# Machine-learning estimates for materials that may not exist

| formula | symmetry | functional | modulus of rigidity (G) [GPa] |
|---|---|---|---|
| NbY$_{2}$N$_{3}$ | P6$_{3}$/mmc, No. 194 | ML-r2SCAN | 148 |
| Ni$_{2}$TeAs$_{12}$Pd$_{2}$ | F222, No. 22 | ML-r2SCAN | 39.0 |
| Pd$_{8}$GaSc | P6$_{3}$mc, No. 186 | ML-r2SCAN | 45.9 |
| In$_{3}$IrPtTi$_{3}$ | P-6, No. 174 | ML-r2SCAN | 63 |
| WMo$_{2}$Ra$_{6}$O$_{12}$ | P-4m2, No. 115 | ML-r2SCAN+rVV10 | 53 |
| Mg$_{3}$SiSe$_{4}$ | P-6m2, No. 187 | ML-r2SCAN | 36.8 |
| LiGeS$_{2}$ | P-1, No. 2 | ML-r2SCAN | 15.2 |
| Y$_{2}$Zr$_{4}$Zn$_{3}$Fe$_{3}$Si$_{6}$Ni$_{9}$ | P1, No. 1 | ML-r2SCAN | 77 |